Task: estimate the ML-hybrid DFT (HSE06) result for cesium nonachlorodithallate(III) (Cs3Tl2Cl9) (Pmna).
Answer: estimated VBM–CBM gap 2.87 eV

Task: estimate the ML-B3LYP result for Bi2BeSe4 (Fddd).
Answer: ion-clamped dielectric constant 11.6